Values estimated by a neural network for real and hypothetical materials.

Q: What does ML-r2SCAN+rVV10 with HSE06 band edges give for Im-3m Mo(100) on I41/a BaMoO4(001) (remark: this method failed a lab check)?
A: The Ec − EF at the interface is 0.83 eV.

Q: What does ML-r2SCAN with HSE06 band edges give for the interface between Mo3Ge and β-Ga2O3(001) (remark: this method failed a lab check)?
A: The Ec − EF at the interface is 0.50 eV.

Q: What does ML-r2SCAN with HSE06 band edges give for the interface between TiIr3 and ZnSe(001) (remark: this method failed a lab check)?
A: The Ec − EF at the interface is 1.34 eV.

Q: What does ML-r2SCAN give for a neutral nitrogen monovacancy (V(N)) in orthorhombic Zr3MoN6 (Iba2) (N-rich conditions)?
A: The formation energy is 2.06 eV.

Q: What does ML-r2SCAN+rVV10 give for Ti2O(0001) on Ge2Sb2Te5(0001) (remark: this method failed a lab check)?
A: The interface separation energy is 2.24 J/m^2.

Q: What does ML-r2SCAN give for tetragonal Ti2MoFe5B2 (3 0 1) (P4/mbm)?
A: The workfunction is 4.28 eV.

Q: What does ML-r2SCAN+U and HSE06 give for monoclinic KBa2F7 (P2/m)?
A: The optical dielectric constant is 2.52.

Q: What does ML-r2SCAN give for Li8CeO6 (R-3)?
A: The rigidity modulus is 51 GPa.

Task: estimate the ML-r2SCAN+rVV10 result for orthorhombic YLa4Sb5 (Immm).
Answer: formation enthalpy -1.49 eV atom⁻¹

Q: What does ML-r2SCAN+U and HSE06 give for triclinic Na2CoW2O8 (P-1)?
A: The optical dielectric constant is 3.85.

Q: What does ML-r2SCAN+rVV10 give for monoclinic In2AlPSe3 (Cm)?
A: The formation enthalpy is -0.67 eV atom⁻¹.

Q: What does ML-r2SCAN give for amorphous In0.2As0.36Se0.44 (remark: a learned potential made the glass)?
A: The static dielectric constant is 17.0.

Q: What does ML-r2SCAN+rVV10 give for Fm-3m Ni(100) on P63/mmc AuSn(10-10), fit 4 (remark: this method failed a lab check)?
A: The interface separation energy is 2.82 J/m^2.

Task: estimate the ML-r2SCAN+U+rVV10 result for triclinic Ni(SbF6)2 (P-1).
Answer: formation enthalpy -2.44 eV atom⁻¹

Task: estimate the ML-r2SCAN result for trigonal Sr3MgGe5O14 (10-10) (P321) (from the bulk band edges).
Answer: IP 7.53 eV

Q: What does ML-r2SCAN+rVV10 give for orthorhombic LiMgTaO3 (Imm2)?
A: The formation enthalpy is -2.67 eV atom⁻¹.

Q: What does ML-r2SCAN give for triclinic K4YSc7Al28C28 (P-1)?
A: The formation enthalpy is -0.31 eV atom⁻¹.

Q: What does ML-r2SCAN+U give for monoclinic Ra2SrMoO6 (C2/m)?
A: The me* is 0.91 m_e.

Q: What does ML-r2SCAN+rVV10 with HSE06 band edges give for a Pd(100) contact on MgSe2(100) (remark: this method failed a lab check)?
A: The Ec − EF at the interface is 1.78 eV.

Task: estimate the ML-r2SCAN result for tetragonal Li2Nd4NbIrO12 (I-42d).
Answer: direction-averaged phonon thermal conductivity of the isotopically pure crystal at room temperature from the Boltzmann transport equation with r2SCAN 2.28 W/m-K

Q: What does ML-r2SCAN give for tetragonal Ho2VO4(AsO4) (I-4m2)?
A: The electronic dielectric permittivity εel (r2SCAN meta-GGA) is 3.71.

Q: What does ML-r2SCAN+rVV10 with HSE06 band edges give for a hydrogen interstitial (H(i)) in cubic GaGe3As4 (P4332) (remark: further charges may be stable)?
A: The acceptor ionization energy (0/-) is 0.74 eV.

Q: What does ML-r2SCAN give for monoclinic YRhAgAu (C2/m)?
A: The formation enthalpy is -0.58 eV atom⁻¹.

Q: What does ML-r2SCAN+rVV10 give for tetragonal Na4HgI4 (I4/m)?
A: The me* is 0.95 m_e.

Q: What does ML-r2SCAN+rVV10 give for the CuAu(101)/V2C(111) (ζ-Fe2N type) interface (remark: this method failed a lab check)?
A: The work of interfacial separation per unit area is 2.94 J/m^2.

Task: estimate the ML-r2SCAN result for a neutral palladium monovacancy (V(Pd)) in tetragonal SrPdF4 (I4/mcm) (Pd-rich conditions).
Answer: formation energy 2.65 eV

Task: estimate the ML-r2SCAN result for hexagonal Ga2Sn (P63/mcm).
Answer: rigidity modulus 9.5 GPa

Q: What does ML-r2SCAN give for hexagonal MgAl2 (P63/mmc)?
A: The room-temperature resistivity is 9.7 μΩ cm.

Task: estimate the ML-r2SCAN+rVV10 result for trigonal Mg2La2Te5 (P-3m1) (T = 300 K).
Answer: isotopically pure lattice thermal conductivity 1.55 W/m-K

Task: estimate the ML-r2SCAN+rVV10 with HSE06 band edges result for a ScS(100) contact on rhombohedral CuAlO2(01-12) (remark: this method failed a lab check).
Answer: Ec − EF at the interface 0.79 eV

Q: What does ML-r2SCAN+rVV10 give for KLuS2(0001) on rhombohedral Ga2O3(0001) (remark: this method failed a lab check)?
A: The interface separation energy is 0.71 J/m^2.

Q: What does ML-HSE06 give for MgNiBiTaO6 (R3)?
A: The predicted energy band gap is 4.50 eV.